# Estimates from a network trained on simulations for known or invented materials (not first-principles results)

Compound & Symmetry & Method & Remark & top zone-centre optical mode [cm-1] \\
\hline
BaPdSiO$_4$ & #62 & ML-hybrid DFT (HSE06) & without LO-TO splitting & 1015 \\
Sr$_2$ZrMnS$_5$ & #36 & ML-DFT (r2SCAN) & without LO-TO splitting & 369 \\
MgCdSe$_2$ & #187 & ML-r2SCAN+rVV10 & without LO-TO splitting & 297 \\
Rb$_2$LiAsO$_4$ & #36 & ML-DFT (r2SCAN) & without LO-TO splitting & 856 \\
Ba3Al4O9 & R3 & ML-r2SCAN0 & without LO-TO splitting & 911 \\
trizinc diarsenide & #137 & ML-DFT (r2SCAN) & without LO-TO splitting & 255 \\
In$_5$SnIrSi$_2$O$_8$S & #79 & ML-r2SCANh & without LO-TO splitting & 928 \\
RbNiCr$_2$O$_8$ & #147 & ML-r2SCAN+U & without LO-TO splitting & 998 \\
Y$_3$VO$_7$ & #20 & ML-r2SCANh & without LO-TO splitting & 840 \\
platinum monoboride & #63 & ML-DFT (r2SCAN) & without LO-TO splitting & 760 \\
Fe4Co3Ir2Rh3 & F-43m & ML-DFT (r2SCAN) & without LO-TO splitting & 274 \\
La3GaSi4O14 & C2/c & ML-hybrid DFT (HSE06) & without LO-TO splitting & 1076 \\
LaAgZnAs2 & P3m1 & ML-DFT (r2SCAN) & without LO-TO splitting & 192 \\
Li$_2$NpSnCl$_8$ & #2 & ML-r2SCAN+rVV10 & without LO-TO splitting & 342 \\
Na$_2$AgB$_5$H$_2$O$_{10}$ & #42 & ML-r2SCANh & without LO-TO splitting & 2787 \\
Sc$_3$LuBeS$_7$ & #173 & ML-DFT (r2SCAN) & without LO-TO splitting & 523 \\
Cs$_3$FeGe$_3$C$_6$N$_{10}$ & #14 & ML-DFT (r2SCAN) & without LO-TO splitting & 2246 \\
phosphorus dioxide fluoride & #5 & ML-r2SCAN+rVV10 & without LO-TO splitting & 1288 \\
ordered Cs$_{0.5}$Na$_{0.5}$Cl & No. 129 & ML-r2SCAN+rVV10 & without LO-TO splitting & 236 \\
FeMoO3 & R-3 & ML-r2SCAN+U & without LO-TO splitting & 648 \\
TbV$_2$Cd$_3$AgBi$_2$O$_{14}$ & #2 & ML-DFT (r2SCAN) & without LO-TO splitting & 859 \\
Rb$_2$PuCl$_3$F$_3$ & #55 & ML-r2SCAN+rVV10 & without LO-TO splitting & 477 \\
Mg$_{32}$PtV$_7$O$_{40}$ & #10 & ML-r2SCAN+U & without LO-TO splitting & 665 \\
ScInS3 & P3m1 & ML-r2SCAN+rVV10 & without LO-TO splitting & 368 \\